CaSrCs2Fr2F8 (No. 14) was studied in ML-r2SCAN, where its effective mass (holes) equals 10 mₑ.